# Learned estimates of DFT results for known or invented materials (not first-principles results)

Q: What does ML-r2SCAN meta-GGA give for Ti8Si2Ir3Sb3 (P-3m1)?
A: The ε″ (interband, 0.75 eV) is 36.1.

Q: What does ML-r2SCAN meta-GGA give for Pt12IrRh3 (P4/mmm)?
A: The ε″ (interband, 0.75 eV) is 70.

Task: estimate the ML-r2SCAN meta-GGA result for Pt3NiW (C2/c).
Answer: ε″ (interband, 0.75 eV) 61

Q: What does ML-r2SCAN meta-GGA give for Ag12GaAl6 (R-3)?
A: The ε″ (interband, 0.75 eV) is 69.

Task: estimate the ML-r2SCAN meta-GGA result for PtIrBa2C (P4/mmm).
Answer: ε″ (interband, 0.75 eV) 5.6

Task: estimate the ML-r2SCAN meta-GGA result for HfCuMgIn (Pmm2).
Answer: ε″ (interband, 0.75 eV) 35.6

Q: What does ML-r²SCAN+rVV10 give for Pt4NiTe8 (P3m1)?
A: The ε″ (interband, 0.75 eV) is 46.2.

Task: estimate the ML-r2SCAN meta-GGA result for IrNi3Cu2Sr4Cs2 (P21/m).
Answer: ε″ (interband, 0.75 eV) 24.1

Task: estimate the ML-r2SCAN meta-GGA result for OsBa2KO6 (Fm-3m).
Answer: ε″ (interband, 0.75 eV) 0.222

Task: estimate the ML-r2SCAN meta-GGA result for LaHfAg10 (Pmmm).
Answer: ε″ (interband, 0.75 eV) 56

Task: estimate the ML-r2SCAN meta-GGA result for Sc2La2Si2C (I4/mmm).
Answer: ε″ (interband, 0.75 eV) 19.9

Task: estimate the ML-r2SCAN meta-GGA result for Ag3ZnTi8 (P4/mmm).
Answer: ε″ (interband, 0.75 eV) 35.6

Q: What does ML-r2SCAN meta-GGA give for VW (Cmme)?
A: The ε″ (interband, 0.75 eV) is 38.0.

Task: estimate the ML-r2SCAN meta-GGA result for Pd2InTaSc (Immm).
Answer: ε″ (interband, 0.75 eV) 33.6

Task: estimate the ML-r²SCAN+rVV10 result for In2SbSe (P4/mmm).
Answer: ε″ (interband, 0.75 eV) 9.3

Task: estimate the ML-r2SCAN meta-GGA result for Rh6La2B (Fm-3m).
Answer: ε″ (interband, 0.75 eV) 33.9

Q: What does ML-r2SCAN meta-GGA give for CuCr4Zn2Sc2Hf (P-4m2)?
A: The ε″ (interband, 0.75 eV) is 36.8.

Q: What does ML-r2SCAN meta-GGA give for Zn8AgNd3 (R3m)?
A: The ε″ (interband, 0.75 eV) is 75.

Q: What does ML-r2SCAN meta-GGA give for Mo4V5Ge (P4/mmm)?
A: The ε″ (interband, 0.75 eV) is 75.

Q: What does ML-r2SCAN meta-GGA give for Zn5Au4Ga4 (I4/m)?
A: The ε″ (interband, 0.75 eV) is 108.

Task: estimate the ML-r2SCAN meta-GGA result for CuMg2Ca (Cmcm).
Answer: ε″ (interband, 0.75 eV) 49.3

Q: What does ML-r2SCAN meta-GGA give for MgHf2Pt2 (P4/mbm)?
A: The ε″ (interband, 0.75 eV) is 50.1.

Task: estimate the ML-r2SCAN meta-GGA result for Sn3Ga12In2Sr6Te3 (C2/m).
Answer: ε″ (interband, 0.75 eV) 33.0

Q: What does ML-r2SCAN meta-GGA give for La6ScIn2 (C2/m)?
A: The ε″ (interband, 0.75 eV) is 62.

Q: What does ML-r2SCAN meta-GGA give for Al4SnLaGe2 (R-3m)?
A: The ε″ (interband, 0.75 eV) is 19.0.

Task: estimate the ML-r2SCAN meta-GGA result for Zn3RaFr2F12 (R-3m).
Answer: ε″ (interband, 0.75 eV) 3.60

Task: estimate the ML-r2SCAN meta-GGA result for In3Ir2Ti2Hf (Amm2).
Answer: ε″ (interband, 0.75 eV) 50.2

Q: What does ML-r2SCAN meta-GGA give for InCuNiZr (F-43m)?
A: The ε″ (interband, 0.75 eV) is 30.1.

Q: What does ML-r2SCAN meta-GGA give for SnAlSc4 (P4/nmm)?
A: The ε″ (interband, 0.75 eV) is 36.0.

Q: What does ML-r2SCAN meta-GGA give for Al2V3Si8Ge2Mo3 (I-43m)?
A: The ε″ (interband, 0.75 eV) is 16.9.

Task: estimate the ML-r2SCAN meta-GGA result for Mn2SiBRu2 (P-62m).
Answer: ε″ (interband, 0.75 eV) 32.0

Task: estimate the ML-r2SCAN meta-GGA result for NbAlZn (I4mm).
Answer: ε″ (interband, 0.75 eV) 28.4